# Approximate values from a learned model for real and hypothetical materials (not calculations)

We ran ML-DD-RSH-CAM on I_Te in GaTe (P63/mmc) (remark: further charges may be stable) and found that its (0/-) charge transition level above the VBM is 0.91 eV.
When Li4GaRh3O8 (R-3m) is calculated with ML-r2SCAN meta-GGA, the mh is 4.0 m₀.
When a TiB2/InAs (110) stack is calculated with ML-r2SCAN with HSE06 band edges (remark: this method failed a lab check), the n-type Schottky barrier is -0.51 eV.
When Cd4MgFe4Al6S20 (I-42m) is calculated with ML-HSE06 hybrid DFT, the estimated band gap is 2.36 eV.
We ran ML-HSE06 hybrid DFT on K2Na3InO4 (Pnnm) and found that its high-frequency dielectric constant is 2.80.
We ran ML-r2SCAN+U on SmCoGa5O10 (Ama2) and found that its mh is 14.1 m₀.
We ran ML-r2SCAN meta-GGA on V_Al⁰ in LaAlO3 (Pnma) (Al-rich) and found that its formation energy E_f is 13.14 eV.
We ran ML-r2SCAN+rVV10 on Ca2InSeS2 (C2/m) and found that its conduction-band effective mass is 0.54 m₀.